These calculated values have been blurred a little, so none is exact.

The approximate r2SCAN+rVV10 with HSE06 band edges value of the conduction band discontinuity ΔEc (positive if higher in HfS3) for HfS3 on SnS is -1.7 eV.
Method: approximate r2SCAN+rVV10 with HSE06 band edges; property: conduction band discontinuity ΔEc (positive if higher in BN); structure: BN/CaFI bilayer; value: about 0.6 eV.
The approximate r2SCAN+rVV10 with HSE06 band edges functional places the conduction band discontinuity ΔEc (positive if higher in WSeTe) for WSeTe/CdPSe3 bilayer at 1.25 eV.
Within the approximate r2SCAN+rVV10 with HSE06 band edges approximation, the conduction band discontinuity ΔEc (positive if higher in MoTeS) for MoTeS/ZrS2 bilayer takes the value about 0.28 eV.
In approximate r2SCAN+rVV10 with HSE06 band edges, the conduction band discontinuity ΔEc (positive if higher in MoSeTe) associated with MoSeTe on PtTeSe is 0.6 eV.
Approximate r2SCAN+rVV10 with HSE06 band edges | LaOBr on MoO3 | conduction band discontinuity ΔEc (positive if higher in LaOBr) | about 4.8 eV
For a system consisting of LaOBr/Mo0.75W0.25Te2 bilayer, the approximate r2SCAN+rVV10 with HSE06 band edges conduction band discontinuity ΔEc (positive if higher in LaOBr) is 1.28 eV.
Note on WSi2N4/CdPSe3 bilayer: conduction band discontinuity ΔEc (positive if higher in WSi2N4) with approximate r2SCAN+rVV10 with HSE06 band edges is 0.58 eV.
For HfSe3/HfSe2 bilayer, the conduction band discontinuity ΔEc (positive if higher in HfSe3) expected from approximate r2SCAN+rVV10 with HSE06 band edges is 0.2 eV.
With exchange and correlation described by approximate r2SCAN+rVV10 with HSE06 band edges, the conduction band discontinuity ΔEc (positive if higher in Mo0.25W0.75S2) for Mo0.25W0.75S2/MoSeS bilayer is about 0.4 eV.
Going by approximate r2SCAN+rVV10 with HSE06 band edges, the conduction band discontinuity ΔEc (positive if higher in ZrSeS) for ZrSeS/Mo0.25W0.75Te2 bilayer (remark: unreliable, as it has next to no gap) should be about -1.13 eV.
For MoSeTe/Bi2Se3 bilayer (remark: unreliable, as it has next to no gap), we find the approximate r2SCAN+rVV10 with HSE06 band edges conduction band discontinuity ΔEc (positive if higher in MoSeTe) to be 1.61 eV.
Evaluating the conduction band discontinuity ΔEc (positive if higher in antimonene) for antimonene/ZnPS3 bilayer with approximate r2SCAN+rVV10 with HSE06 band edges gives about -0.03 eV.
The conduction band discontinuity ΔEc (positive if higher in In2Se3-tet) that approximate r2SCAN+rVV10 with HSE06 band edges assigns to In2Se3-tet/ZrSeS bilayer is 0.9 eV.
[approximate r2SCAN+rVV10 with HSE06 band edges] The conduction band discontinuity ΔEc (positive if higher in Mo0.5W0.5Te2) for Mo0.5W0.5Te2/MoTe2 bilayer is about -0.23 eV.
Using approximate r2SCAN+rVV10 with HSE06 band edges, we find that the conduction band discontinuity ΔEc (positive if higher in PtSSe) for PtSSe/In2Se3-oct bilayer is about 1.12 eV.
For MoSi2N4/BiTeI bilayer, the conduction band discontinuity ΔEc (positive if higher in MoSi2N4) expected from approximate r2SCAN+rVV10 with HSE06 band edges is 1.73 eV.
Property: conduction band discontinuity ΔEc (positive if higher in HfS2); system: HfS2/GeSe bilayer (remark: unreliable, as it has next to no gap); approximate r2SCAN+rVV10 with HSE06 band edges value: about -1.9 eV.
